Compound & Symmetry & Case & Functional & Remark & Result \\
\hline
MnIrP$_2$S$_6$ & I222, no. 23 & - & ML-hybrid DFT (HSE06) & - & estimated bandgap 2.34 eV \\
lanthanum diarsenide & P2$_1$/c, no. 14 & C$_{As}$, optimal growth conditions for forming the defect & ML-r2SCAN+rVV10 with HSE06 band edges & further charges may be stable & defect formation enthalpy with the Fermi energy at midgap 3.55 eV \\
junction between β-Al$_{0.25}$In$_{0.25}$Ga$_{1.5}$O$_3$ and β-Al$_{1.25}$In$_{0.5}$Ga$_{0.25}$O$_3$, strained to β-Al$_{1.5}$In$_{0.5}$O$_3$ ($\bar{2}$01) & - & - & an ML model of a dielectric-dependent hybrid + spin-orbit coupling & this method failed a lab check & hole barrier from β-Al$_{0.25}$In$_{0.25}$Ga$_{1.5}$O$_3$ into β-Al$_{1.25}$In$_{0.5}$Ga$_{0.25}$O$_3$ 0.03 eV \\
melt-quenched amorphous 80Ta$_2$O$_5$·20B$_2$O$_3$ & - & - & ML-r2SCAN+rVV10 & a learned potential made the glass & elastic modulus 84 GPa \\
CaTm$_2$S$_4$ (112) surface & Pnma, no. 62 & - & an ML model of the study of adsorption in HSE06+D4 (starting from r2SCAN's structures) & - & energy change on hydrogen adsorption using the HSE06 hybrid functional with Grimme's D4 dispersion 0.67 eV \\
La$_2$Mg$_6$Ag$_3$ (10$\bar{1}$1) surface & P$\bar{6}$2m, no. 189 & - & ML-DFT (r2SCAN) & - & specific surface energy 0.85 J m⁻² \\
In$_2$AsP(001) with a Mg$_2$Cu overlayer & - & - & ML-DFT (r2SCAN) & - & energy per unit interface area 0.02 J m⁻² \\
KNaScTaO$_5$ & P4/nmm, no. 129 & - & ML-DFT (r2SCAN) & - & bulk modulus 84 GPa \\
Ti$_6$AlNi$_3$MoIr$_5$ & R3m, no. 160 & - & ML-DFT (r2SCAN) & - & plasma frequency 2.01 eV \\
Ag$_2$NbO$_3$ & C2/m, no. 12 & - & ML-DFT (r2SCAN) & - & bulk modulus 109 GPa \\
hexagonal Ti$_2$GaC(0001) on tetragonal CuAlS$_2$(101) & - & - & ML-r2SCAN+rVV10 with HSE06 band edges & this method failed a lab check & n-type SBH 1.34 eV \\
melt-quenched amorphous 34.2Ta$_2$O$_5$·53.7ZrO$_2$·12.1BaO & - & - & ML-DFT (r2SCAN) & a learned potential made the glass & zero-frequency dielectric constant 19.8 \\
CdS(000$\bar{1}$) with a Ti$_3$Au overlayer & - & - & ML-DFT (r2SCAN) & - & energy per unit interface area -0.80 J m⁻² \\
NaTmScTe$_2$As$_3$Se$_6$ & P$\bar{4}$, no. 81 & - & ML-G0W0 with spin-orbit coupling & 4f levels left out & estimated bandgap 1.39 eV \\
melt-quenched amorphous Si$_{0.77}$Sc$_{0.11}$Ti$_{0.06}$Al$_{0.06}$O$_{1.775}$N$_{0.093}$ & - & - & ML-DFT (r2SCAN) & a learned potential made the glass & estimated bandgap with tail states 3.12 eV \\
orthorhombic RuGa$_2$(001) on a monoclinic ZrO$_2$(11$\bar{1}$) substrate & - & - & ML-r2SCAN+rVV10 with HSE06 band edges & - & hole barrier from RuGa$_2$ into ZrO$_2$ 3.80 eV \\